Machine-learning estimates, not calculations

We ran ML-predicted r²SCAN+rVV10 on cubic Cu (100) on an orthorhombic BaCl2 (100) substrate (remark: this method failed a lab check: work of separation) and found that its work of separation is 0.59 J/m².
When hexagonal Nb2GaC (0001) on a cubic Ba3SnO (100) substrate is calculated with ML-predicted r²SCAN+rVV10, the work of separation is 2.11 J/m².
We ran ML-predicted r²SCAN+rVV10 on P42/nmc HfO2(101) on R-3m Ge4As2Te7(0001) and found that its work of separation is 0.35 J/m².
When Pm-3m Ni3Si(111) on P63mc BeO(11-20) is calculated with ML-predicted r²SCAN+rVV10 (remark: this method failed a lab check: work of separation), the work of separation is 1 J/m².
We ran ML-predicted r²SCAN+rVV10 on tetragonal Sn (110) on a tetragonal BaTiO3 (100) substrate (remark: this method failed a lab check: work of separation) and found that its work of separation is 0.66 J/m².
When tetragonal Ba2Nb5O9 (001) on a cubic TiTc (110) substrate is calculated with ML-predicted r²SCAN+rVV10, the work of separation is 2.18 J/m².
We ran ML-predicted r²SCAN+rVV10 on Pm-3m TbHg(110) on Pm-3m Sr3BiN(110) (remark: this method failed a lab check: work of separation) and found that its work of separation is 1.3 J/m².
When Ccce AuSn4(010) on P4/mmm Sr2Nb5O9(001) is calculated with ML-predicted r²SCAN+rVV10, the work of separation is 1.01 J/m².
When P-3m1 PtTe2(0001) on Fm-3m Ni(110) is calculated with ML-predicted r²SCAN+rVV10, the work of separation is 2.36 J/m².
When tetragonal Nb5Ge3 (110) on a cubic YNi2 (110) substrate is calculated with ML-predicted r²SCAN+rVV10, the work of separation is 4.01 J/m².
When hexagonal Pd2Ge (11-21) on a cubic SrTl (111) substrate is calculated with ML-predicted r²SCAN+rVV10, the work of separation is 1.9 J/m².
We ran ML-predicted r²SCAN+rVV10 on orthorhombic W2C (101) on a tetragonal ZrO2 (101) substrate (remark: this method failed a lab check: work of separation) and found that its work of separation is 2.16 J/m².
When cubic LaSn3 (111) on a tetragonal LaOF (101) substrate is calculated with ML-predicted r²SCAN+rVV10 (remark: this method failed a lab check: work of separation), the work of separation is 0.77 J/m².
When I41md NbAs(001) on Pm-3m ErMg(110) is calculated with ML-predicted r²SCAN+rVV10, the work of separation is 3.27 J/m².
When orthorhombic Ir2Si (100) on a cubic Ir (100) substrate is calculated with ML-predicted r²SCAN+rVV10, the work of separation is 5.24 J/m².
We ran ML-predicted r²SCAN+rVV10 on P42/mnm MnO2(100) on R-3m LaCuO2(11-20) and found that its work of separation is 0.89 J/m².
When P42/mnm Bi2MgO6(100) on Fm-3m Tl2PtCl6(100) is calculated with ML-predicted r²SCAN+rVV10, the work of separation is 0.31 J/m².
We ran ML-predicted r²SCAN+rVV10 on orthorhombic ZrGe2 (010) on a cubic NdPt2 (100) substrate and found that its work of separation is 3.56 J/m².
When tetragonal Mn2Au (110) on an orthorhombic RuB2 (110) substrate is calculated with ML-predicted r²SCAN+rVV10, the work of separation is 3.18 J/m².
We ran ML-predicted r²SCAN+rVV10 on the Sb (0001)/TaSi2 (0001) interface (remark: this method has passed no lab check, and failed one on pairs that react) and found that its work of separation is 1.22 J/m².
When Pm-3m NdCd(111) on Fm-3m HfO2(111) is calculated with ML-predicted r²SCAN+rVV10 (remark: this method failed a lab check: work of separation), the work of separation is 1.27 J/m².
We ran ML-predicted r²SCAN+rVV10 on R3m MoS2(0001) on P3221 CaIr2P2(0001) and found that its work of separation is 0.77 J/m².
When tetragonal CdGeAs2 (101) on a rhombohedral GeTe (11-20) substrate is calculated with ML-predicted r²SCAN+rVV10, the work of separation is 0.47 J/m².
When hexagonal La (0001) on a cubic BAs (111)B substrate is calculated with ML-predicted r²SCAN+rVV10 (remark: this method failed a lab check: work of separation), the work of separation is 2.48 J/m².
We ran ML-predicted r²SCAN+rVV10 on hexagonal WN (10-12) on a tetragonal W2B (001) substrate and found that its work of separation is 5.85 J/m².
We ran ML-predicted r²SCAN+rVV10 on the Al3Sc (111)/W2C (101) interface (remark: this method has passed no lab check, and failed one on pairs that react) and found that its work of separation is 3.5 J/m².
When tetragonal NbGa3 (001) on a tetragonal CuAlSe2 (110) substrate is calculated with ML-predicted r²SCAN+rVV10 (remark: this method failed a lab check: work of separation), the work of separation is 1.28 J/m².
We ran ML-predicted r²SCAN+rVV10 on cubic PrMg2 (110) on a tetragonal Cu2HgSiTe4 (110) substrate (remark: this method failed a lab check: work of separation) and found that its work of separation is 2.18 J/m².
We ran ML-predicted r²SCAN+rVV10 on cubic SrTl (110) on a hexagonal HfB2 (10-11) substrate and found that its work of separation is 1.99 J/m².
When the Pt (001)/rutile-type TiO2 (110) interface is calculated with ML-predicted r²SCAN+rVV10 (remark: this method failed a lab check: a work of adhesion's change between two substrates), the work of separation is 1.12 J/m².
When tetragonal TaO2 (100) on a tetragonal CuAu (001) substrate is calculated with ML-predicted r²SCAN+rVV10, the work of separation is 1.69 J/m².
We ran ML-predicted r²SCAN+rVV10 on tetragonal HfH2 (112) on a cubic Lu2Ti2O7 (100) substrate (remark: this method failed a lab check: work of separation) and found that its work of separation is 1.61 J/m².